Machine-learning estimates, not calculations

ML-estimated r²SCAN+rVV10 run on La(001) on HfN(110) (rock salt type) (remark: this method has passed no lab check, and failed one on pairs that react) finished: reversible work per unit area to separate the interface into two free surfaces = 3 J/m²
ML-estimated r²SCAN+rVV10 run on R-3m PtCoO2(01-12) on I4/mcm AgAuF4(101) (remark: this method failed a lab check: work of separation) finished: work per unit area to separate the interface into two free surfaces = 1.4 J/m²